Estimated by a model fitted to DFT

calcium difluoride (Fm-3m), interstitial Co adjacent to Br at the F position by ML-estimated HSE06 => binding energy ((Br_F-Co_i) (q = -1) formed from Br_F (q = 0) + Co_i (q = -1), positive means attraction) 0.74 eV
elemental silicon, substitutional Pd dopant adjacent to a substitutional Bi dopant by ML-predicted HSE06 => binding energy (n-type limit, EF = Ec, positive means attraction) 0.79 eV
β-carborundum, O at the C position adjacent to Ge at the Si position by ML-HSE06 => binding energy (neutral pair from neutral constituents, positive means attraction) 0.31 eV
baddeleyite-type hafnium dioxide, interstitial Ni adjacent to Ca at the Hf position by ML-estimated HSE06 => binding energy ((Ca_Hf-Ni_i) (q = +2) formed from Ca_Hf (q = 0) + Ni_i (q = +2), positive means attraction) 1.02 eV
zinc monoxide, interstitial Ni adjacent to Ga at the Zn position by estimated HSE06 (remark: shallow levels aren't counted) => (3+/2+) thermodynamic transition level above the valence band edge 0.35 eV
rhombohedral lanthanum aluminum oxide (R-3c), In at the La position adjacent to Ga at the O position by ML-HSE06 => binding energy (neutral pair from neutral constituents, positive means attraction) 0.95 eV
aluminium nitride, Mn at the Al position adjacent to C at the Al position by ML-predicted HSE06 (remark: shallow levels aren't counted) => (2−/3−) thermodynamic transition level above the valence band edge 5.32 eV
2H-molybdenum(IV) sulfide, interstitial Cu adjacent to Lu at the Mo position by estimated HSE06 => binding energy (neutral pair from neutral constituents, positive means attraction) 1.73 eV
beta-gallia, Sr at the Ga position adjacent to C at the O position by ML-HSE06 (remark: shallow levels aren't counted) => (+/0) thermodynamic transition level below the conduction band edge 1.24 eV
gallium mononitride, interstitial Cl adjacent to interstitial Be by surrogate HSE06 (remark: shallow levels aren't counted) => (2+/+) thermodynamic transition level above the valence band edge 1.53 eV
c-boron nitride, B self-interstitial adjacent to Cu at the B position by surrogate HSE06 => binding energy (EF = Ev + Eg/2, positive means attraction) 2.59 eV
indium sesquioxide (Ia-3), Te interstitial migration, bixbyite, q=0 by ML-HSE06 => migration barrier 1.29 eV
α-aluminium oxide (R-3c), F at the O position adjacent to Cd at the Al position by surrogate HSE06 => binding energy ((Cd_Al-F_O) (q = -2) formed from Cd_Al (q = -1) + F_O (q = -1), positive means attraction) 1 eV
alpha-quartz GeO2 (P3121), Nb on Ge's site next to Si on O's site by estimated HSE06 => binding energy ((Nb_Ge-Si_O) (q = +3) formed from Nb_Ge (q = +1) + Si_O (q = +2), positive means attraction) -0.24 eV
monoclinic zirconium oxide, Ni at the Zr position adjacent to La at the Zr position by estimated HSE06 (remark: shallow levels aren't counted) => (+/0) thermodynamic transition level below the conduction band edge 4.76 eV
lanthanum(III) oxide (P-3m1), Ag interstitial migration, hexagonal, q=+2 by ML-r2SCAN => migration barrier 1.11 eV
indium gallium zinc oxide (P2/m), interstitial Na adjacent to Zr at the In position, an ordered alloy by surrogate HSE06 => binding energy ((Zr_In-Na_i) (q = +2) formed from Zr_In (q = +1) + Na_i (q = +1), positive means attraction) -0.24 eV